At the ML-r²SCAN level, the (11-20) surface of ZrFe4Cu (space group P-6m2) shows a work function of 4.0 eV.

At the ML-r²SCAN level, HgBiSb (space group P3m1) shows a shear modulus of 12 GPa.

At the ML-r2SCAN+rVV10 with HSE06 band edges level, monoclinic Nb$_6$C$_5$(021) on cubic InSb(100) (remark: this method failed a lab check) shows an electron barrier of -0.1 eV.

According to ML-r2SCAN+rVV10, Y$_3$HoGa$_4$S$_{12}$ (space group P$\bar{3}$1m) has a mean lattice thermal conductivity with one isotope of each element at 300 K by the Boltzmann equation in r2SCAN of 4 W/(m K).

At the ML-r2SCAN with HSE06 band edges level, a PdCoO$_2$ contact on SiGe(001) (remark: this method failed a lab check) shows an electron barrier of 0.5 eV.

According to ML-r²SCAN, Mn$_5$Be$_6$InCu$_2$Se (space group C2) has a resistivity at 300 K of 64 μΩ cm.

According to ML-r²SCAN, CuZnGeS$_4$(010) (space group C222$_1$) has an adsorption energy of N by r2SCAN of 1.8 eV.

At the ML-r²SCAN level, Rb$_{16}$PrB$_{15}$Se$_{32}$(110) (space group I$\bar{4}$) shows a surface energy of 0.2 J/m2.

At the ML-r²SCAN level, a RuO$_2$ contact on CdZnTe$_2$(001) shows an interface energy of -0.3 J/m².

According to ML-HSE06, GeInO$_4$ (space group I$\bar{4}$) has a predicted band gap of 3.5 eV.

According to ML-HSE06, Sr$_3$Hf$_6$Ti$_5$V$_6$O$_{40}$ (space group P$\bar{3}$m1) has a static dielectric constant of 29.

According to ML-r2SCAN+rVV10, amorphous Zn60S40 oxide (remark: a learned potential made the glass) has a density of 4.1 g/cm³.

According to ML-r2SCAN+rVV10, a film of monoclinic Ni$_3$Sn$_4$(001) on tetragonal BaTe$_2$(101) (remark: this method failed a lab check) has a work of separation of 1.1 J/m².

At the ML-r2SCAN+rVV10 level, amorphous Ge31Te34Se35 (remark: a learned potential made the glass) shows a Young's modulus of 19 GPa.

According to ML-r²SCAN, Sr$_8$In$_4$As$_9$ (space group Cmcm) (remark: without LO-TO splitting) has a highest zone-center phonon of 219 cm-1.

At the ML-r2SCAN+rVV10 with HSE06 band edges level, rhombohedral LiCoO₂(0001)/cubic CsPbBr₃(100) shows a valence offset (film less substrate) of -1.2 eV.

At the ML-r2SCAN+rVV10 level, Y$_{14}$Sc$_2$Pd$_{21}$Rh$_3$ (space group P2/m) shows a shear modulus of 38 GPa.

At the ML-r2SCAN+rVV10 level, Mg(AsF$_6$)$_2$ (space group P$\bar{1}$) shows a predicted band gap of 6.2 eV.

At the ML-r2SCAN with HSE06 band edges level, a Ti$_3$Rh$_5$ contact on ZnTe(001) (remark: this method failed a lab check) shows an electron barrier of 1.4 eV.

At the ML-r2SCAN+rVV10 with HSE06 band edges level, monolayer ZrNCl/Tl(0001) (remark: this method failed a lab check) shows an electron barrier of 0.1 eV.

At the ML-HSE06 level, amorphous Ge50S11Se24Sb15 (remark: a learned potential made the glass) shows a predicted gap without tail states of 1.5 eV.

According to ML-r²SCAN, Li$_2$Sb$_4$O$_{11}$(11$\bar{2}$3) (space group R$\bar{3}$c) has an ionization potential of 6.8 eV.

At the ML-r2SCAN+rVV10 level, amorphous Mg$_{0.62}$Ga$_{0.38}$O$_{1.19}$ (remark: a learned potential made the glass) shows a density of 3.9 g/cm³.

At the ML-r²SCAN level, amorphous SiO$_2$/HfO$_2$ with a mixed-oxide dipole layer (50% La, 50% Sm) (remark: a learned potential made the glass; this method failed a lab check; the HfO2 is largely crystalline) shows a threshold shift of -0.58 V.

At the ML-r²SCAN level, Zn$_6$Ga$_{10}$Si$_9$N$_{26}$ (space group P3) shows a shear modulus of 120 GPa.

According to ML-HSE06, Sr$_5$PdO$_6$ (space group C2/m) has a predicted band gap of 3.0 eV.

According to ML-r2SCAN+rVV10, amorphous Sn52Mg35Ag13 oxide (remark: a learned potential made the glass) has a Young's modulus of 120 GPa.

At the ML-r²SCAN level, Sc$_4$WRu$_5$ (space group P4/mmm) shows a bulk modulus of 179 GPa.

According to ML-HSE06, PdN$_6$O$_{14}$ (space group P2$_1$/c) has an electronic permittivity of 2.8.

At the ML-r2SCAN+rVV10 level, two-layer PtI$_4$ (remark: this method failed a lab check) shows a work of separation of 0.27 J/m².

At the ML-r²SCAN level, LiErZn2GaMo3 (space group Pmmn) shows a shear modulus of 65 GPa.

At the ML-r2SCAN+rVV10 level, CuZn(110) on NiGe(111) (remark: this method failed a lab check) shows a work of separation of 2.5 J/m².